Surrogate-model predictions

At the surrogate DFT-HSE06 level, the (Se_O–O_i) defect complex in HfO2 (hafnium oxide) (Pca2_1, orthorhombic) (remark: shallow levels aren't counted) shows a transition level ε(+4/+5) measured from the VBM of 0.15 eV.